## Ba0.5Pb0.5Hf0.75Sn0.25O3/SrSnO3 interface, (001) orientation, at the in-plane lattice constant of KNbO3
an ML model of a dielectric-dependent hybrid + SOC results
remark: this method failed a lab check
VBO (Ba0.5Pb0.5Hf0.75Sn0.25O3 relative to SrSnO3): 1.09 eV